# Values estimated by a neural network for known or invented materials

Q: What does ML-r2SCAN+rVV10 give for CsCuReSe4 (space group P21/m, No. 11)?
A: The formation energy is -0.54 eV per atom.

Q: What does ML-r²SCAN give for SrBAsO5 (space group P31, No. 144)?
A: The formation energy is -2.37 eV per atom.